A fitted model's guesses for materials that may not exist:

Y8Mg8Zn7PdRu24 (space group Immm) by ML-r²SCAN -> plasma frequency ωp 2.97 eV